Q: What does ML-r2SCAN+SOC give for KNaBF<sub>5</sub> (space group C2/c)?
A: The SOC-induced conduction-band spin splitting is 0.0 meV.

Task: estimate the ML-r2SCAN+SOC result for I<sub>8</sub>H<sub>14</sub>Cl<sub>2</sub>N<sub>10</sub> (space group P-1).
Answer: SOC-induced conduction-band spin splitting 0.0 meV

Q: What does ML-r2SCAN+SOC give for Cs10Hf3In6Ga4Rh2 (space group Ibam)?
A: The SOC-induced conduction-band spin splitting is 0.0 meV.

Q: What does ML-r2SCAN+SOC give for Ag<sub>2</sub>CdSnTe<sub>3</sub>O (space group Cm)?
A: The SOC-induced conduction-band spin splitting is 49.7 meV.

Task: estimate the ML-r2SCAN+SOC result for Rb<sub>2</sub>ZrSe<sub>3</sub> (space group Cmcm).
Answer: SOC-induced conduction-band spin splitting 0.0 meV

Q: What does ML-r2SCAN+SOC give for C<sub>13</sub>H<sub>19</sub>S<sub>3</sub>I<sub>5</sub> (space group P2<sub>1</sub>)?
A: The SOC-induced conduction-band spin splitting is 2.1 meV.

Task: estimate the ML-r2SCAN+SOC result for K6US6 (space group R-3).
Answer: SOC-induced conduction-band spin splitting 0.0 meV

Task: estimate the ML-r2SCAN+SOC result for ordered K<sub>0.5</sub>Li<sub>1.5</sub>Se (space group P-3m1).
Answer: SOC-induced conduction-band spin splitting 0.0 meV

Q: What does ML-r2SCAN+SOC give for NaLaSiSe<sub>4</sub> (space group P2<sub>1</sub>)?
A: The SOC-induced conduction-band spin splitting is 0.8 meV.

Task: estimate the ML-r2SCAN+SOC result for C<sub>17</sub>H<sub>12</sub>N<sub>2</sub>O (space group Cmmm).
Answer: SOC-induced conduction-band spin splitting 0.0 meV

Task: estimate the ML-r2SCAN+SOC result for ordered Al<sub>1.5</sub>In<sub>3</sub>Ga<sub>2.5</sub>FeO<sub>12</sub> (space group C2/m).
Answer: SOC-induced conduction-band spin splitting 0.0 meV

Q: What does ML-r2SCAN+SOC give for Si<sub>12</sub>H<sub>16</sub>SrN<sub>2</sub>O<sub>10</sub> (space group P2<sub>1</sub>)?
A: The SOC-induced conduction-band spin splitting is 0.0 meV.